Values estimated by a neural network (not first-principles results):

ML-HSE06 run on monoclinic Zn3SnF8 (No. 8) finished: electronic dielectric constant = 2.44